magnesium technetium oxide Mg6TcO8 in Fm-3m / ML-r²SCAN / effective hole mass: 5.5 m_0
Sr4MnP2Br2O10 in P21/c / ML-r²SCAN / effective hole mass: 15.0 m_0
K3AsS4 in Pnma / ML-r2SCAN+rVV10 / effective hole mass: 2.86 m_0
francium lithium manganese chloride FrLi2MnCl6 in P1 / ML-r2SCAN+U+rVV10 / effective hole mass: 5.7 m_0
Li2TlAsBr6 in R-3 / ML-r2SCAN+rVV10 / effective hole mass: 0.70 m_0
Mn15H17NO2S in P-1 / ML-r2SCAN+rVV10 / effective hole mass: 6.5 m_0
Hf3GeO8 in Ibam / ML-r2SCAN+rVV10 / effective hole mass: 2.35 m_0
Y2BeAlBO7 in P21 / ML-r²SCAN / effective hole mass: 4.8 m_0
thallium bromide TlBr4 in C2/m / ML-r2SCAN+rVV10 / effective hole mass: 2.96 m_0
copper neptunium plutonium selenide Cu3Np2PuSe6 in C2/m / ML-r2SCAN+rVV10 / effective hole mass: 1.15 m_0
Na2FeTeO4(PO4) in Ibca / ML-r²SCAN / effective hole mass: 10.8 m_0
Ca3Cu3(VO4)4 in C2 / ML-r²SCAN / effective hole mass: 12.6 m_0
sodium lead lanthanum selenide NaPb2LaSe4 in P2/m / ML-r2SCAN+rVV10 / effective hole mass: 0.44 m_0
strontium indium niobium oxide Sr2InNbO6 in Fm-3m / ML-r²SCAN / effective hole mass: 1.85 m_0
CdIn2GeP4 in Pmn21 / ML-r2SCAN+rVV10 / effective hole mass: 0.51 m_0
strontium cadmium selenide Sr2CdSe3 in Pnma / ML-r2SCAN+rVV10, averaged at 300 K / average effective mass of holes: 1.07 m_0
gallium tin tantalum oxide GaSnTaO6 in P312 / ML-r2SCAN+rVV10 / effective hole mass: 2.61 m_0
mercury beryllium sulfide HgBeS2 in I-42d / ML-HSE06 with spin-orbit coupling where it matters, averaged at 300 K, over all directions / average hole effective mass (HSE06): 0.87 m_0
Mn12H8O4N2 in P-1 / ML-r2SCAN+rVV10 / effective hole mass: 3.3 m_0
cesium cadmium aluminum arsenide CsCdAl2As3 in Ama2 / ML-r2SCAN+rVV10 / effective hole mass: 0.60 m_0
Ba7SiO4(BO3)3Br in P63mc / ML-r²SCAN / effective hole mass: 8.5 m_0
TlRhP2S7 in C2 / ML-r²SCAN / effective hole mass: 2.09 m_0
aluminum zinc indium nitride Al14ZnIn2N22 in I213 / ML-r²SCAN / effective hole mass: 2.92 m_0
SrBi2As2O7 in R32 / ML-r²SCAN / effective hole mass: 2.33 m_0
K3NaHf2Te6 in C2/m / ML-r²SCAN / effective hole mass: 0.54 m_0
LiBe3O(BO3)(CO3) in P1 / ML-r²SCAN / effective hole mass: 6.9 m_0
K4Ca5Ag6Sn5Te5S15 in Cm / ML-r²SCAN / effective hole mass: 0.86 m_0
Na2MnAgCl2 in P-1 / ML-r2SCAN+rVV10 / effective hole mass: 1.05 m_0
ScSiC2Cl7O4 in P63mc / ML-r2SCAN+rVV10 / effective hole mass: 8.7 m_0
barium cadmium telluride Ba2Cd3Te10 in Pbca / ML-r2SCAN+rVV10 / effective hole mass: 0.91 m_0
K2Mg2Ta4O13 in C2/m / ML-r²SCAN / effective hole mass: 5.9 m_0
Sr2PrInSe5 in Cmc21 / ML-r2SCAN, without spin-orbit coupling, averaged at 300 K, over all directions / average effective mass of holes: 1.09 m_0